ML-r2SCAN meta-GGA predicts that Nb2SiO7 [P2/c, no. 13] has an electronic permittivity of 4.57.
ML-r2SCAN meta-GGA gives Tl6MgSe4 [P63mc, no. 186] an electronic permittivity by r2SCAN of 10.0.
ML-HSE06 hybrid DFT predicts that Bi2TaO5 [P21/c] has an electronic permittivity of 6.25.
ML-HSE06 hybrid DFT gives KMnO2 [P-1] an electronic permittivity of 3.38.
ML-HSE06 hybrid DFT predicts that ordered Rb0.5K1.5InI3 [C2/m, no. 12] has an electronic permittivity of 3.58.
ML-r2SCAN meta-GGA predicts that Li5Te2AsO5 [C2/m, no. 12] has an electronic permittivity by r2SCAN of 3.77.
ML-r2SCAN meta-GGA predicts that NaSnMgInS4 [C2/m, no. 12] has an electronic permittivity of 8.2.
ML-r²SCANh gives UO3 (uranium(VI) oxide) [P4/nmm, no. 129] an electronic permittivity of 4.45.